Estimated by a model fitted to DFT

Within ML-estimated HSE, the zinc–silver complex (Zn_C–Ag_C) in 4H-silicon carbide (remark: shallow levels aren't counted) is found to have a (+1/0) level relative to the valence band maximum of 0.93 eV.

Within ML-estimated HSE, the cobalt–silicon complex (Co_i–Si_Hf) in baddeleyite-type hafnium oxide (remark: shallow levels aren't counted) is found to have a (+1/0) level relative to the valence band maximum of 3.96 eV.